Q: What does ML-r2SCAN meta-GGA give for Ba2ZrS4 (Pbam, #55)?
A: The electronic permittivity is 5.93.

Task: estimate the ML-r2SCAN and r2SCAN+rVV10 result for Pb2HgO2Cl2 (C2/m, #12).
Answer: electronic permittivity 4.99

Task: estimate the ML-r2SCAN meta-GGA result for Cs4Sr4(PO3)3(BO3) (R3).
Answer: electronic permittivity by r2SCAN 2.75

Q: What does ML-HSE06 hybrid DFT give for Sr8ZrSi4Sn3N16 (P-1, #2)?
A: The electronic permittivity is 4.83.